Formula, Space group, Theory, Intrinsic resistivity at 300 K [μΩ cm]
Hf3BeB5, P-62m, ML-DFT-r2SCAN, 8.4
Mn7Al10RhAu, P4/mmm, ML-DFT-PBEsol, 24.6